Estimates for ideal, clean interfaces

compound  theory  ideal work of separation [J/m^2]
Cmcm ZrSi2(001) on Pm-3m LaZn(110)  estimated r2SCAN+rVV10  2.35